Neural-network predictions for known or invented materials (not simulated directly).

[ML-r²SCAN] NiAs₂Sb₄ in C2/m, #12: ε2^inter(3 eV) = 17.9
[ML-r²SCAN] La₂In in Pnma, #62: ε2^inter(3 eV) = 10.6
[ML-r²SCAN] Th3P4-type La₃Se₄: ε2^inter(3 eV) = 3.62
[ML-r²SCAN] Sc5ZnGa3 in P63/mcm: ε2^inter(3 eV) = 10.3
[ML-r²SCAN] BZn₂Ge in P4/mmm, #123: ε2^inter(3 eV) = 17.6
[ML-r²SCAN] La₆Ru₃Ag in P2₁/m, #11: ε2^inter(3 eV) = 15.8
[ML-r²SCAN] CaTc₂P₂ in I4/mmm, #139: ε2^inter(3 eV) = 11.9
[ML-r²SCAN] Ca₁₂La₃₅AlCu₁₃Ir₁₄ in R3̄m, #166: ε2^inter(3 eV) = 10.4